Estimates from a network trained on simulations for possibly hypothetical materials

AgYCl4(101) in No. 141, from the bulk band edges; ML-HSE06 hybrid DFT; electron affinity: 3.09 eV
CsNa4SnP3 in C2/m; ML-r²SCAN+rVV10; magnetic moment per atom: 0.000 μ_B/atom
Sc3Co3Si2 in No. 63; ML-r2SCAN meta-GGA; rms band velocity at the Fermi level: 2.44 ×10⁵ m/s
barium thioaluminate in No. 59, 300 K; ML-r2SCAN meta-GGA; isochoric heat capacity per unit volume: 1.41 MJ/(m³ K)